Machine-learning estimates, not calculations

| Compound | Method | Remark | Work of separation [J/m²] |
|---|---|---|---|
| NiSi(001) (Pnma) on Mo2GaC(0001) (P6_3/mmc) | ML-predicted r2SCAN+rVV10 | - | 4.46 |
| ThNi2(10-11) (P6/mmm) on Re(10-10) (P6_3/mmc) | ML-predicted r2SCAN+rVV10 | - | 4.09 |
| Nb3Au(110) (Pm-3n) on SiO2(10-10) (P3_221) | ML-predicted r2SCAN+rVV10 | this method failed a lab check: work of separation | 3.45 |
| P63/mmc BaNiO3(11-20) on Fm-3m LuN(100) | ML-predicted r2SCAN+rVV10 | - | 1.43 |
| RuAl(110) (Pm-3m) on LaOBr(001) (P4/nmm) | ML-predicted r2SCAN+rVV10 | this method failed a lab check: work of separation | 0.47 |
| Ru5Si3(100) (Pbam) on NaInSe2(10-14) (R-3m) | ML-predicted r2SCAN+rVV10 | this method failed a lab check: work of separation | 1.69 |
| P42/mnm RuO2(100) on P63/mmc Ti2AlC(0001) | ML-predicted r2SCAN+rVV10 | - | 5.63 |
| YPt2(111) (Fd-3m) on CrCl3(0001) (R-3) | ML-predicted r2SCAN+rVV10 | this method failed a lab check: work of separation | 0.72 |